Q: What does ML-r²SCAN+rVV10 give for Fm-3m Au(111) on I-42d CuInSe2(110)?
A: The shortest interatomic distance across the interface is 2.6 Å.